These calculated values have been blurred a little, so none is exact.

Approximate r²SCAN+rVV10 with HSE06 band edges predicts the hole barrier from PtSeTe into MoSSe for monolayer MoSSe stacked on monolayer PtSeTe (remark: this method failed a lab check: barrier for holes) to be about 0.73 eV.
For the heterojunction formed by Si0.5Ge0.5 on (111)-oriented Si (remark: the alloy is an ordered stand-in), the approximate r²SCAN electron barrier from Si into Si0.5Ge0.5 is about 0.1 eV.
Evaluating the (+2/0) transition level above the valence band for Sr_Zr in monoclinic zirconium(IV) oxide (remark: the host may rearrange around Sr_Zr(+2); the host may rearrange around Sr_Zr(0)) with approximate PBE0 gives 0.45 eV.
In the case of La2O2Se (0001) covered by MoO3 (100), the hole barrier from MoO3 into La2O2Se from approximate r²SCAN+rVV10 with HSE06 band edges is -2.98 eV.
